# Surrogate-model predictions (not first-principles results)

With ML-DFT-r2SCAN, we obtain for the (111) facet of barium dibromide (BaBr2) in #85 a specific surface energy of 0.23 J/m². With ML-DFT-r2SCAN, we obtain for a (10-11)-oriented YNiAs surface in #189 a specific surface energy of 1.27 J/m². With ML-DFT-r2SCAN, we obtain for a (01-12)-oriented NaAsTe surface in #148 a specific surface energy of 0.19 J/m². Calculations on a (023)-oriented Ce3CuO surface in #63 with ML-DFT-r2SCAN yield a specific surface energy of 0.98 J/m². Calculations on the (110) surface of Y3Sc8Ti4Pd9 in P4/nmm with ML-DFT-r2SCAN yield a specific surface energy of 1.40 J/m². Calculations on the (11-22) surface of Be13V3Cu3Ni9Pd2 in P312 with ML-DFT-r2SCAN yield a specific surface energy of 2.35 J/m². Calculations on a (103)-oriented Al2Cd3TeSe5 surface in #81 with ML-r²SCAN+rVV10 yield a specific surface energy of 0.59 J/m². With ML-DFT-r2SCAN, we obtain for a (211)-oriented ordered CaZr0.125Ti0.875O3 surface in #87 a specific surface energy of 1.27 J/m². Calculations on the (20-1) surface of AgSn3Te4 in Pm with ML-DFT-r2SCAN yield a specific surface energy of 0.24 J/m². With ML-DFT-r2SCAN, we obtain for a (015)-oriented CaCdO2 surface in #62 a specific surface energy of 1.12 J/m². Calculations on the (101) surface of Au2Al in Pnnm with ML-DFT-r2SCAN yield a specific surface energy of 0.94 J/m². Calculations on the (11-26) surface of Er3SrGa2Al3 in R3 with ML-DFT-r2SCAN yield a specific surface energy of 1.16 J/m². With ML-DFT-r2SCAN, we obtain for a (102)-oriented Ti7Al8VFe8Ir4Ru4 surface in #99 a specific surface energy of 2.85 J/m². With ML-DFT-r2SCAN, we obtain for a (10-17)-oriented Sm4Sn3O12 surface in #148 a specific surface energy of 1.32 J/m². Calculations on a (10-10)-oriented CaBaOS surface in #186 with ML-r²SCAN+rVV10 yield a specific surface energy of 0.65 J/m². With ML-DFT-r2SCAN, we obtain for a (101)-oriented FeSn2Ge surface in #136 a specific surface energy of 0.63 J/m².